Estimates from a network trained on simulations (not first-principles results).

Formula  Space group  Theory  Remark  Result
Hg2ReO5  I4_1/a, No. 88  ML-r2SCAN meta-GGA  -  high-frequency dielectric constant ε_∞ 4.4
Cs2MgBr4  I4/mmm, No. 139  ML-r²SCAN+rVV10  -  formation energy -2.0 eV atom⁻¹
Cs3BaRa2F9  P-3m1, No. 164  ML-r²SCAN+rVV10  -  formation energy -3.6 eV atom⁻¹
β-Al0.75In0.5Ga0.75O3/β-Al0.5Ga1.5O3 interface, (010) orientation, at the in-plane lattice constant of β-Al0.5Ga1.5O3  -  an ML model of a dielectric-dependent hybrid+SOC  this method failed a lab check  conduction band discontinuity ΔE_c (positive if higher in β-Al0.5Ga1.5O3) 0.6 eV
MnInWO6  P4_2nm, No. 102  ML-r²SCAN+U  -  elastic shear modulus 84 GPa
Cd(0001)/MgF2(110) stack  -  ML-r²SCAN+rVV10 with HSE06 band edges  -  Φ_Bn 2.3 eV
RbNiF6(011) surface  P-1, No. 2  ML-r²SCAN+U+rVV10  -  E_vac − E_VBM 9.2 eV
DyAgSn  P6_3mc, No. 186  ML-r2SCAN meta-GGA  without LO-TO splitting  highest-frequency Γ mode without LO–TO splitting 165 cm-1
CrBi3  Pnma  ML-r²SCAN+D4  -  predicted E_g 0.0 eV
Ta4C3(001) surface  P4_122, No. 91  ML-r2SCAN meta-GGA  -  surface energy σ 2.1 J/m²
YSc2Zn3  R3m, No. 160  ML-r2SCAN meta-GGA  -  elastic shear modulus 42 GPa
C2/m TaSb2(001) on P6/mmm TaB2(10-12), fit 4  -  ML-r²SCAN+rVV10  this method failed a lab check  work of separation W_sep 3.5 J/m²